ML estimates for known or invented materials:

With ML-DFT-r2SCAN, we obtain for a FeB4/6H-SiC(0001) Schottky junction a specific interface energy γi of 1.91 J/m^2. Calculations on an YNi3/SiGe(001) Schottky junction with ML-DFT-r2SCAN yield a specific interface energy γi of -0.44 J/m^2. Calculations on ScAs on BeTe(110) with ML-DFT-r2SCAN yield a specific interface energy γi of 0.34 J/m^2. Calculations on Au3In on GaSb(001) with ML-DFT-r2SCAN yield a specific interface energy γi of 0.32 J/m^2.